* a-Tm0.9Sr0.1O1.45/4H-SiC heterojunction: ML-r2SCAN with hybrid band edges (remark: a learned potential made the glass; this method failed a lab check; 4f levels left out) conduction band offset (CBO, Tm0.9Sr0.1O1.45 relative to 4H-SiC) -0.10 eV
* 1L-ZrSe2 in contact with Sb(01-12): ML-r2SCAN+rVV10 with HSE06 band edges (remark: this method failed a lab check) Schottky barrier to the conduction band 0.23 eV
* Ba5 Mg1 (010) (Pnma, No. 62): ML-RPBE nitrogen adsorption energy calculated with the RPBE functional -1.13 eV
* As3 F5 Sb2 Sr5 Zn5 (P4/nmm, No. 129), F-site vacancy (VF): ML-DD-RSH-CAM (remark: further charges may be stable) transition level ε(+/0) measured from the VBM 1.11 eV
* La8 O1 Ra4 Sn6 Te3 (P4/mmm, No. 123): ML-r2SCAN meta-GGA ħω_p 1.36 eV
* Zn8Te7S (F-43m), at 300 K: ML-r2SCAN meta-GGA monoisotopic lattice thermal conductivity 10.6 W m-1 K-1
* crystalline TiC gate on a-ZrO2, with 2 interfacial O atoms per nm²: ML-r2SCAN meta-GGA (remark: a learned potential made the glass) unrelaxed work of separation 4.61 J m-2
* a-As13Sb25Se5S57 (at.%): ML-r2SCAN+D3 (remark: a learned potential made the glass) energy of formation -0.13 eV per atom
* Fd-3m Fe3O4(100) grown on I4/mmm Pt2Si(112): ML-r2SCAN+rVV10 (remark: this method failed a lab check) W_sep 1.83 J m-2
* P-3m1 BaMg2P2(0001)/F-43m BP(110) stack: ML-r2SCAN+rVV10 with HSE06 band edges VBO (BaMg2P2 relative to BP) 0.30 eV
* Mo2C contact on ZnO(10-10): ML-r2SCAN meta-GGA areal energy density of the interface 1.68 J m-2
* β-Ga1.5Al0.5O3/β-In0.25Al0.75GaO3 heterojunction, strained to β-Al2O3 (001): an ML model of a dielectric-dependent hybrid + SOC (remark: this method failed a lab check) VBO (β-Al0.5Ga1.5O3 relative to β-Al0.75In0.25GaO3) -0.02 eV
* rock salt-structured NaF(001)/Ir(111) interface: ML-r2SCAN+rVV10 with HSE06 band edges Schottky barrier to the conduction band 5.04 eV
* Pb1 Pt1 Te1 (Pbca, No. 61): ML-r2SCAN meta-GGA incompressibility 88 GPa
* Fe46Zr35Ti19 amorphous alloy (at.%): ML-r2SCAN meta-GGA (remark: a learned potential made the glass) density 6.66 g/cm³
* Ag1 In1 O8 W2 (P2/c, No. 13), W on the In site (WIn): ML-HSE06 hybrid DFT (remark: further charges may be stable) transition level ε(+/0) measured from the VBM 2.64 eV
* Ca3 Cu1 Pt8 (01-12) (R3m, No. 160): ML-r2SCAN+rVV10 γ_surf 1.64 J m-2
* Au1 O8 Rh2 Tm1 (Pmmn, No. 59): ML-HSE06 hybrid DFT (remark: 4f levels left out) predicted energy gap 0.49 eV
* In0.3125Al0.6875P/AlAs0.625P0.25Sb0.125 on GaAs(110): ML-HSE06 + SOC (remark: this method failed a lab check) CBO (AlAs0.625P0.25Sb0.125 relative to In0.3125Al0.6875P) -0.04 eV
* Co1 Ir1 Ni1 Rh1 (11-20) (R3m, No. 160): ML-r2SCAN meta-GGA workfunction 4.88 eV
* Al1 Fe1 Ge2 (Cmce, No. 64), Fe_Ge–Ge_Fe double antisite, charge: 0: ML-r2SCAN meta-GGA energy required to interchange two atoms on nearby lattice sites 1.91 eV
* amorphous Si57Ge34B9 oxide: ML-r2SCAN+rVV10 (remark: a learned potential made the glass) density 2.69 g/cm³
* Cs3 F7 Pb2 (I4/mmm, No. 139): ML-r2SCAN meta-GGA optical permittivity ε_opt 2.68
* Bi in Cu at 900 K: ML-r2SCAN meta-GGA grain boundary segregation free energy -1.00 eV